Approximate values: calculated results with some random noise added.

Q: What is the approximate HSE06+SOC VBO (ZnS₀.₃₁₂₅Se₀.₆₈₇₅ relative to Hg₀.₃₁₂₅Mg₀.₆₈₇₅S) for ZnS0.3125Se0.6875/Hg0.3125Mg0.6875S on GaAs(001)? A: 0.79 eV.
System: AlGaP (Al content 43.75%)/In₀.₄₃₇₅Al₀.₅₆₂₅As₀.₂₅P₀.₇₅, strained to AlAs₀.₆₈₇₅P₀.₃₁₂₅ (001); functional: approximate HSE06+SOC; VBO (Al₀.₄₃₇₅Ga₀.₅₆₂₅P relative to In₀.₄₃₇₅Al₀.₅₆₂₅As₀.₂₅P₀.₇₅): -0.18 eV.
The approximate HSE06+SOC data give the VBO (ZnTe relative to AlAs₀.₁₈₇₅Sb₀.₈₁₂₅) for ZnTe/AlAsSb (Sb content 81.25%), strained to GaSb (110) as -0.56 eV.
For a system consisting of In0.625Ga0.375Sb/InSb on InAs0.1875Sb0.8125(001) (remark: a layer has next to no gap), the approximate HSE06+SOC VBO (In₀.₆₂₅Ga₀.₃₇₅Sb relative to InSb) is about 0.12 eV.
For In₀.₁₈₇₅Al₀.₈₁₂₅As₀.₆₂₅Sb₀.₃₇₅/InP, strained to InP (001), we find the approximate HSE06+SOC VBO (In₀.₁₈₇₅Al₀.₈₁₂₅As₀.₆₂₅Sb₀.₃₇₅ relative to InP) to be 0.54 eV.
Approximate HSE06+SOC puts the VBO (Al₀.₄₃₇₅Ga₀.₅₆₂₅As₀.₆₂₅P₀.₃₇₅ relative to In₀.₁₂₅Ga₀.₈₇₅As) for Al₀.₄₃₇₅Ga₀.₅₆₂₅As₀.₆₂₅P₀.₃₇₅/InGaAs (In content 12.5%), strained to GaAs (110) at about -0.4 eV.
Entry for PbZr₀.₂₅Hf₀.₇₅O₃/SrSnO₃, strained to PbZr₀.₂₅Hf₀.₇₅O₃ (001): approximate dielectric-dependent hybrid+SOC VBO (PbZr₀.₂₅Hf₀.₇₅O₃ relative to SrSnO₃) = 1.5 eV.
For KNbO₃/Sr₀.₅Pb₀.₅TiO₃, strained to KTaO₃ (001), the VBO (KNbO₃ relative to Sr₀.₅Pb₀.₅TiO₃) expected from approximate dielectric-dependent hybrid+SOC is about -0.84 eV.
For a system consisting of ZnSTe (Te content 18.75%)/ZnMgS (Zn content 68.75%), strained to Zn₀.₆₈₇₅Mg₀.₃₁₂₅S (110), the approximate HSE06+SOC VBO (ZnS₀.₈₁₂₅Te₀.₁₈₇₅ relative to Zn₀.₆₈₇₅Mg₀.₃₁₂₅S) is about 1.21 eV.
The entry for ZnMgTe (Zn content 93.75%)/AlAsSb (Sb content 81.25%), strained to AlAs₀.₁₈₇₅Sb₀.₈₁₂₅ (110) records the approximate HSE06+SOC VBO (Zn₀.₉₃₇₅Mg₀.₀₆₂₅Te relative to AlAs₀.₁₈₇₅Sb₀.₈₁₂₅) as about -0.5 eV.
System: ZnSSe (Se content 93.75%)/ZnCdS (Zn content 37.5%), strained to ZnSe (001); functional: approximate HSE06+SOC; VBO (ZnS₀.₀₆₂₅Se₀.₉₃₇₅ relative to Zn₀.₃₇₅Cd₀.₆₂₅S): about 0.3 eV.
The VBO (MgSe relative to Cd₀.₇₅Mg₀.₂₅S₀.₅₆₂₅Se₀.₄₃₇₅) obtained with approximate HSE06+SOC for MgSe/Cd₀.₇₅Mg₀.₂₅S₀.₅₆₂₅Se₀.₄₃₇₅, strained to MgS₀.₅₆₂₅Te₀.₄₃₇₅ (001) is -0.40 eV.
The VBO (In₀.₂₅Al₀.₇₅P relative to Al₀.₃₇₅Ga₀.₆₂₅As₀.₇₅P₀.₂₅) that approximate HSE06+SOC assigns to InAlP (In content 25%)/Al₀.₃₇₅Ga₀.₆₂₅As₀.₇₅P₀.₂₅, strained to GaAs (001) is about -0.5 eV.
The short answer is that the approximate HSE06+SOC VBO (Al₀.₃₁₂₅Ga₀.₆₈₇₅Sb relative to In₀.₂₅Al₀.₇₅As₀.₃₇₅Sb₀.₆₂₅) for AlGaSb (Al content 31.25%)/In₀.₂₅Al₀.₇₅As₀.₃₇₅Sb₀.₆₂₅, strained to GaSb (001) is about 0.34 eV.
